Machine-learning estimates, not calculations

Q: What does ML-estimated HSE06 give for a vacancy of In next to interstitial C in bixbyite In2O3 (space group Ia-3) (remark: shallow levels aren't counted)?
A: The charge-state transition level (+1/-1) under the CBM is 0.39 eV.

Q: What does ML-estimated r2SCAN give for interstitial argon (Ar_i) diffusion in ordered Hf0.5Zr0.5O2 (space group Pc) (ordered ferroelectric, q = 0)?
A: The migration barrier is 1.57 eV.

Q: What does surrogate HSE06 give for a vacancy–zinc defect pair (V_Si–Zn_Si) in beta-silicon nitride (space group P63/m)?
A: The binding energy E_b (energy released on pairing) for Fermi level at the valence band maximum is 2.02 eV.

Q: What does ML-HSE06 give for a calcium–silver defect pair (Ca_W–Ag_W) in 2H-tungsten disulphide (space group P63/mmc)?
A: The binding energy E_b (energy released on pairing) for Fermi level at the conduction band minimum is -0.99 eV.

Q: What does ML-HSE06 give for a silicon–phosphorus defect pair (Si_Hf–P_Hf) in polar orthorhombic hafnium dioxide (space group Pca21)?
A: The binding energy E_b (energy released on pairing) for (P_Hf–Si_Hf)^+3 from P_Hf^+1 + Si_Hf^+1 + h⁺ is 0.9 eV.

Task: estimate the ML-predicted HSE06 result for a germanium–aluminum defect pair (Ge_Al–Al_O) in α-aluminium oxide.
Answer: binding energy E_b (energy released on pairing) for (Al_O–Ge_Al)^-4 from Al_O^-1 + Ge_Al^-3 1.88 eV

Task: estimate the surrogate HSE06 result for a sodium–indium defect pair (Na_i–In_Cu) in cuprite (dicopper oxide).
Answer: binding energy E_b (energy released on pairing) for Fermi level in the middle of the gap -0.14 eV

Q: What does ML-predicted r2SCAN give for diffusion of beryllium-site rhenium via beryllium vacancies in beryllia (space group P63mc) (wurtzite, q = -3)?
A: The migration barrier is 2.44 eV.

Q: What does estimated HSE06 give for Sc on Ga's site next to Zr on Ga's site in beta-Ga2O3 (space group C2/m)?
A: The binding energy E_b (energy released on pairing) for Fermi level in the middle of the gap is 0.08 eV.

Task: estimate the ML-HSE06 result for a gallium–tantalum defect pair (Ga_i–Ta_Ga) in wurtzite gallium(III) nitride.
Answer: binding energy E_b (energy released on pairing) for (Ta_Ga–Ga_i)^+3 from Ta_Ga^+2 + Ga_i^+1 0 eV

Task: estimate the estimated r2SCAN result for Sr migration by the interstitial mechanism in ZrO2 (space group P21/c) (monoclinic, charge +2).
Answer: migration barrier 2.21 eV

Task: estimate the ML-HSE06 result for a nickel–zirconium defect pair (Ni_i–Zr_Zn) in wurtzite zinc(II) oxide.
Answer: binding energy E_b (energy released on pairing) for (Zr_Zn–Ni_i)^+1 from Zr_Zn^+2 + Ni_i^0 + e⁻ 0.13 eV

Task: estimate the estimated HSE06 result for interstitial molybdenum (Mo_i) diffusion in germanium (space group Fd-3m) (diamond-cubic, q = +2).
Answer: migration barrier 1.17 eV

Q: What does estimated HSE06 give for Mn on Ga's site next to Si on Ga's site in InGaZnO4 (space group P2/m) (an ordered alloy)?
A: The binding energy E_b (energy released on pairing) for neutral pair from neutral constituents is 0.15 eV.

Task: estimate the surrogate r2SCAN result for diffusion of carbon-site magnesium via carbon vacancies in carbon (space group Fd-3m) (diamond-cubic, q = -2).
Answer: migration barrier 8.06 eV

Task: estimate the ML-HSE06 result for a phosphorus–potassium defect pair (P_Sn–K_Sn) in tetragonal rutile stannic oxide.
Answer: binding energy E_b (energy released on pairing) for neutral pair from neutral constituents 3.7 eV